# Values estimated by a neural network for real and hypothetical materials

ML-r2SCAN run on rhombohedral double perovskite Ba2BiSbO6 finished: me* = 0.38 m0
ML-r2SCAN run on Ca8Zn7As7OsF13 (space group P4/nmm, no. 129) finished: me* = 0.61 m0
ML-r2SCAN+rVV10 run on C12H21ClO3 (space group Fdd2, no. 43) finished: me* = 8.0 m0
ML-r2SCAN+rVV10 run on CsK4Xe3Br6Cl5 (space group P21) finished: me* = 2.75 m0
ML-r2SCAN+rVV10 run on Tl4PdI6 (space group P4/mnc, no. 128) finished: me* = 0.59 m0
ML-r2SCAN+rVV10 run on ZnBAlTeSe3 (space group P1, no. 1) finished: me* = 0.44 m0
ML-r2SCAN run on La2HfO5 (space group Pnma, no. 62) finished: me* = 0.93 m0
ML-r2SCAN+U run on Ba8UW3O20 (space group P21/c, no. 14) finished: me* = 24.9 m0